| compound | symmetry | system | method | heat of solution with respect to the pure elemental solute [eV] |
|---|---|---|---|---|
| Au | Fm-3m | dilute Ni solute | ML-r2SCAN | 0.54 |